Note: every value here is a machine-learned estimate of the named method's result; none was calculated or measured. Some random noise has been added.

The entry for the interface between Ag(001) and W$_2$C(111) containing 3.1 atoms/nm² of N (remark: this method has passed no lab check, and failed one on pairs that react) records the ML-r2SCAN+rVV10 interfacial work of separation as 1.6 J/m2.
At the ML-DFT-HSE06 level, the binding energy (positive if they attract) (between neutral defects) for Al on Si's site next to interstitial vanadium in diamond cubic Si (Fd-3m) is 1.5 eV.
For reference, the ML-DFT-r2SCAN relaxed adhesion energy (work per area to split the interface, minimized over which surface keeps the impurity) for RuO$_2$(100) covered first with Cr at 2.1 atoms per nm² and then with Au(111) (remark: not checked against measurements) is about 0.42 J/m2.
For Zn occupying one Si site at the buried interface of a-Y$_{0.8}$Ta$_{0.2}$O$_{1.7}$-covered SiGe$_3$(001) (remark: an idealized interface; a learned potential made the glass), the segregation energy (final minus initial energy as the dopant leaves the semiconductor interior for the best interface site) expected from ML-DFT-r2SCAN is -0.3 eV.
Question: For a layer of Rh(111) on a substrate of OsO$_2$(101) with Mn at 1/2 monolayer coverage sandwiched between them (remark: not checked against measurements), what is the relaxed work of separation in ML-DFT-r2SCAN? Answer: 3.8 J/m2.
Method: ML-DFT-r2SCAN; property: interface segregation energy (referenced to the dopant inside the semiconductor, negative if the best interface site attracts it); structure: an extra vanadium atom between lattice sites at an interface site in the Hf/Ge(001) stack (remark: an idealized interface); value: -3.5 eV.
Question: For interstitial Ti in the interfacial region of Sc$_3$Si$_5$ (AlB2 type with ordered vacancies)/SiGe(110) (remark: an idealized interface), what is the segregation energy (negative when the best interface site is more stable than a site inside the semiconductor) in ML-DFT-r2SCAN? Answer: -1.9 eV.
